Surrogate-model predictions for real and hypothetical materials:

We ran ML-r2SCAN on Ru2GaO (space group Cmcm) and found that its volume-specific absorption cross-section σ$_{abs}$/V of a small sphere in H₂O (700–1350 nm) is 4.11 μm²/μm³.
When Pa3O2 (space group I4/mmm) is calculated with ML-r2SCAN+rVV10, the volume-specific absorption cross-section σ$_{abs}$/V of a small sphere in H₂O (700–1350 nm) is 4.26 μm²/μm³.
We ran ML-r2SCAN on NiSbBi (space group Pmn21) and found that its volume-specific absorption cross-section σ$_{abs}$/V of a small sphere in H₂O (700–1350 nm) is 3.73 μm²/μm³.
When La2Al17 (space group R-3m) is calculated with ML-r2SCAN, the volume-specific absorption cross-section σ$_{abs}$/V of a small sphere in H₂O (700–1350 nm) is 1.53 μm²/μm³.
We ran ML-r2SCAN on Hf2TiC2 (space group C2/m) and found that its volume-specific absorption cross-section σ$_{abs}$/V of a small sphere in H₂O (700–1350 nm) is 6.74 μm²/μm³.
When Ni$_{2}$Ir$_{5}$MgSc (space group P4/mmm) is calculated with ML-r2SCAN, the volume-specific absorption cross-section σ$_{abs}$/V of a small sphere in H₂O (700–1350 nm) is 2.97 μm²/μm³.
When Y3Sc6Nb2V4Ge9 (space group P-62m) is calculated with ML-r2SCAN, the volume-specific absorption cross-section σ$_{abs}$/V of a small sphere in H₂O (700–1350 nm) is 4.44 μm²/μm³.
We ran ML-r2SCAN on InAu$_{2}$Ba$_{2}$ (space group C2/m) and found that its volume-specific absorption cross-section σ$_{abs}$/V of a small sphere in H₂O (700–1350 nm) is 6.91 μm²/μm³.
We ran ML-r2SCAN on ordered Zr$_{0.5}$Hf$_{0.5}$W$_{2}$ (space group Cmmm) and found that its volume-specific absorption cross-section σ$_{abs}$/V of a small sphere in H₂O (700–1350 nm) is 4.31 μm²/μm³.
We ran ML-r2SCAN+rVV10 on Bi$_{2}$Sn$_{3}$ZnCa$_{3}$ (space group P$\bar{6}$2m) and found that its volume-specific absorption cross-section σ$_{abs}$/V of a small sphere in H₂O (700–1350 nm) is 6.08 μm²/μm³.
When Li$_{9}$Rh$_{2}$Ca (space group R$\bar{3}$c) is calculated with ML-r2SCAN, the volume-specific absorption cross-section σ$_{abs}$/V of a small sphere in H₂O (700–1350 nm) is 5.73 μm²/μm³.
When InHfB (space group Pmc2$_{1}$) is calculated with ML-r2SCAN, the volume-specific absorption cross-section σ$_{abs}$/V of a small sphere in H₂O (700–1350 nm) is 4.46 μm²/μm³.
We ran ML-r2SCAN on AgIr$_{2}$PdCa$_{4}$ (space group R$\bar{3}$m) and found that its volume-specific absorption cross-section σ$_{abs}$/V of a small sphere in H₂O (700–1350 nm) is 4.30 μm²/μm³.
When Al$_{4}$MoNi$_{3}$ (space group Imma) is calculated with ML-r2SCAN, the volume-specific absorption cross-section σ$_{abs}$/V of a small sphere in H₂O (700–1350 nm) is 5.43 μm²/μm³.
When Ta2RhSe6 (space group C2/m) is calculated with ML-r2SCAN+rVV10, the volume-specific absorption cross-section σ$_{abs}$/V of a small sphere in H₂O (700–1350 nm) is 5.76 μm²/μm³.
We ran ML-r2SCAN on Zn$_{2}$IrRu$_{2}$Ca (space group Imma) and found that its volume-specific absorption cross-section σ$_{abs}$/V of a small sphere in H₂O (700–1350 nm) is 3.72 μm²/μm³.
When Ta2RhAl (space group C2/m) is calculated with ML-r2SCAN, the volume-specific absorption cross-section σ$_{abs}$/V of a small sphere in H₂O (700–1350 nm) is 4.25 μm²/μm³.
We ran ML-r2SCAN on AgHfB (space group Cmcm) and found that its volume-specific absorption cross-section σ$_{abs}$/V of a small sphere in H₂O (700–1350 nm) is 5.60 μm²/μm³.
When MgCa$_{2}$C$_{2}$ (space group C2/c) is calculated with ML-r2SCAN, the volume-specific absorption cross-section σ$_{abs}$/V of a small sphere in H₂O (700–1350 nm) is 11.8 μm²/μm³.
We ran ML-r2SCAN on YRhAl4 (space group Cmcm) and found that its volume-specific absorption cross-section σ$_{abs}$/V of a small sphere in H₂O (700–1350 nm) is 4.65 μm²/μm³.
We ran ML-r2SCAN on TiNiNCr (space group F$\bar{4}$3m) and found that its volume-specific absorption cross-section σ$_{abs}$/V of a small sphere in H₂O (700–1350 nm) is 4.74 μm²/μm³.
When ZnAuIrLa (space group F$\bar{4}$3m) is calculated with ML-r2SCAN, the volume-specific absorption cross-section σ$_{abs}$/V of a small sphere in H₂O (700–1350 nm) is 4.71 μm²/μm³.
When Ca3Ag2Ge3 (space group Cmcm) is calculated with ML-r2SCAN, the volume-specific absorption cross-section σ$_{abs}$/V of a small sphere in H₂O (700–1350 nm) is 7.39 μm²/μm³.
We ran ML-r2SCAN on Si$_{3}$GeB$_{8}$Ru$_{8}$ (space group I4/mmm) and found that its volume-specific absorption cross-section σ$_{abs}$/V of a small sphere in H₂O (700–1350 nm) is 4.74 μm²/μm³.
We ran ML-r2SCAN on Ni4CuIn (space group F-43m) and found that its volume-specific absorption cross-section σ$_{abs}$/V of a small sphere in H₂O (700–1350 nm) is 4.46 μm²/μm³.
When Al$_{6}$Cu$_{6}$Hf (space group Immm) is calculated with ML-r2SCAN, the volume-specific absorption cross-section σ$_{abs}$/V of a small sphere in H₂O (700–1350 nm) is 5.00 μm²/μm³.
We ran ML-r2SCAN on In$_{2}$MgAuBa (space group I$\bar{4}$m2) and found that its volume-specific absorption cross-section σ$_{abs}$/V of a small sphere in H₂O (700–1350 nm) is 7.47 μm²/μm³.
We ran ML-r2SCAN on Zn$_{3}$ZrMg$_{2}$ (space group P4/mmm) and found that its volume-specific absorption cross-section σ$_{abs}$/V of a small sphere in H₂O (700–1350 nm) is 4.23 μm²/μm³.
We ran ML-r2SCAN on MgPd2Zn (space group Pm) and found that its volume-specific absorption cross-section σ$_{abs}$/V of a small sphere in H₂O (700–1350 nm) is 4.79 μm²/μm³.
We ran ML-r2SCAN on Cr$_{2}$PSe (space group P$\bar{6}$m2) and found that its volume-specific absorption cross-section σ$_{abs}$/V of a small sphere in H₂O (700–1350 nm) is 7.98 μm²/μm³.
We ran ML-r2SCAN on AlAg$_{3}$P$_{3}$Pd$_{9}$ (space group P4/mmm) and found that its volume-specific absorption cross-section σ$_{abs}$/V of a small sphere in H₂O (700–1350 nm) is 4.92 μm²/μm³.
When Rh$_{5}$CaP$_{3}$ (space group Cmcm) is calculated with ML-r2SCAN, the volume-specific absorption cross-section σ$_{abs}$/V of a small sphere in H₂O (700–1350 nm) is 4.65 μm²/μm³.